Surrogate-model predictions

* bixbyite yttrium(III) oxide, complex formed by a boron atom occupying an yttrium lattice site and a fluorine atom occupying an oxygen lattice site (B_Y–F_O): ML-predicted HSE (remark: shallow levels aren't counted) transition level ε(+/2+) measured from the VBM 0.71 eV
* monoclinic HfO2 (P21/c), Se on O's site next to interstitial C: ML-estimated HSE (remark: shallow levels aren't counted) transition level ε(3-/2-) measured from the VBM 5.27 eV
* monoclinic ZrO2 (P21/c), F on O's site next to interstitial Cr: surrogate HSE (remark: shallow levels aren't counted) transition level ε(2+/3+) measured from the VBM 2.52 eV
* β-trisilicon tetranitride (P63/m, #176), complex formed by a tin atom occupying a silicon lattice site and a zirconium atom occupying a silicon lattice site (Sn_Si–Zr_Si): ML-HSE (remark: shallow levels aren't counted) transition level ε(2-/0) measured from the VBM 3.99 eV
* InGaZnO4 (P2/m), Na on Zn's site next to Re on Ga's site, an ordered alloy: estimated HSE (remark: shallow levels aren't counted) transition level ε(0/+) measured from the VBM 2.59 eV
* theta-aluminium oxide, complex formed by a hafnium atom occupying an aluminum lattice site and nickel in an interstitial position (Hf_Al–Ni_i): estimated HSE (remark: shallow levels aren't counted) transition level ε(2+/3+) measured from the VBM 1.51 eV
* disilicon dinitride oxide (Cmc21, #36), complex formed by a carbon atom occupying a nitrogen lattice site and a scandium atom occupying a silicon lattice site (C_N–Sc_Si): ML-estimated HSE (remark: shallow levels aren't counted) transition level ε(2-/-) measured from the VBM 3.71 eV
* diamond cubic Si (Fd-3m), Au on Si's site next to Lu on Si's site: surrogate HSE (remark: shallow levels aren't counted) transition level ε(-/0) measured from the VBM 0.84 eV
* wurtzite GaN (P63mc), Cl on N's site next to F on N's site: ML-predicted HSE (remark: shallow levels aren't counted) transition level ε(0/2+) measured from the VBM 3.02 eV
* gallium monoarsenide, complex formed by an arsenic-on-gallium antisite defect and a gallium vacancy defect (As_Ga–v_Ga): ML-predicted HSE (remark: shallow levels aren't counted) transition level ε(2-/-) measured from the VBM 1.19 eV
* 4H-SiC (P63mc), Au on C's site next to K on C's site: ML-HSE (remark: shallow levels aren't counted) transition level ε(0/+) measured from the VBM 1.29 eV
* ordered Hf0.5Zr0.5O2 (Pc, #7), complex formed by a silicon atom occupying a hafnium lattice site and fluorine in an interstitial position (Si_Hf–F_i), ordered alloy: ML-HSE (remark: shallow levels aren't counted) transition level ε(0/+) measured from the VBM 0.86 eV
* carbon (Fd-3m, #227), complex formed by substitutional palladium and fluorine in an interstitial position (Pd_C–F_i): ML-HSE (remark: shallow levels aren't counted) transition level ε(3-/2-) measured from the VBM 4.98 eV
* anatase titanium(IV) oxide (I41/amd, #141), complex formed by a fluorine atom occupying an oxygen lattice site and nitrogen in an interstitial position (F_O–N_i): ML-HSE (remark: shallow levels aren't counted) transition level ε(4+/6+) measured from the VBM 1.33 eV
* CuAu-I ordered In0.5Ga0.5As (P-4m2, #115), complex formed by a manganese atom occupying an indium lattice site and a zinc atom occupying a gallium lattice site (Mn_In–Zn_Ga), ordered alloy: ML-predicted HSE (remark: shallow levels aren't counted) transition level ε(2-/-) measured from the VBM 0.48 eV
* h-BN (P63/mmc), Si on B's site next to interstitial vanadium (V, which isn't a vacancy): ML-predicted HSE (remark: shallow levels aren't counted) transition level ε(-/0) measured from the VBM 5.06 eV
* zinc blende Si0.5Ge0.5, complex formed by a silicon vacancy defect and carbon in an interstitial position (v_Si–C_i), ordered alloy: surrogate HSE (remark: shallow levels aren't counted) transition level ε(-/0) measured from the VBM 0.57 eV
* 2H-tungsten(IV) sulfide (P63/mmc, #194), complex formed by a lanthanum atom occupying a tungsten lattice site and a tungsten vacancy defect (La_W–v_W): estimated HSE (remark: shallow levels aren't counted) transition level ε(3-/2-) measured from the VBM 1.35 eV
* aluminium nitride, complex formed by a nickel atom occupying an aluminum lattice site and a silicon atom occupying a nitrogen lattice site (Ni_Al–Si_N): ML-predicted HSE (remark: shallow levels aren't counted) transition level ε(-/0) measured from the VBM 2.99 eV
* cubic scandium(III) oxide (Ia-3, #206), complex formed by a phosphorus atom occupying a scandium lattice site and a tellurium atom occupying an oxygen lattice site (P_Sc–Te_O): surrogate HSE (remark: shallow levels aren't counted) transition level ε(4-/2-) measured from the VBM 5.47 eV
* ZrSiO4 (I41/amd), C on Zr's site next to Li on Si's site: estimated HSE (remark: shallow levels aren't counted) transition level ε(2+/3+) measured from the VBM 0.04 eV
* beta-gallia (C2/m, #12), complex formed by a sodium atom occupying a gallium lattice site and interstitial oxygen (Na_Ga–O_i): surrogate HSE (remark: shallow levels aren't counted) transition level ε(-/0) measured from the VBM 1.3 eV
* hafnon (hafnium(IV) silicate), complex formed by a tantalum atom occupying a silicon lattice site and a titanium atom occupying a hafnium lattice site (Ta_Si–Ti_Hf): estimated HSE (remark: shallow levels aren't counted) transition level ε(0/+) measured from the VBM 3.29 eV
* zinc-blende ZnSe (F-43m), K on Zn's site next to a vacancy of Zn: surrogate HSE (remark: shallow levels aren't counted) transition level ε(2-/-) measured from the VBM 1.21 eV
* rutile SnO2 (P42/mnm), Fe on Sn's site next to Sr on Sn's site: surrogate HSE (remark: shallow levels aren't counted) transition level ε(2-/-) measured from the VBM 1.97 eV
* aluminium arsenide, complex formed by a fluorine atom occupying an arsenic lattice site and fluorine in an interstitial position (F_As–F_i): estimated HSE (remark: shallow levels aren't counted) transition level ε(-/+) measured from the VBM 1.61 eV
* zinc blende ZnS (F-43m, #216), complex formed by a phosphorus atom occupying a zinc lattice site and manganese in an interstitial position (P_Zn–Mn_i): surrogate HSE (remark: shallow levels aren't counted) transition level ε(-/0) measured from the VBM 3.27 eV
* zinc-blende CdTe (F-43m), Ag on Cd's site next to P on Te's site: ML-HSE (remark: shallow levels aren't counted) transition level ε(-/0) measured from the VBM 0.58 eV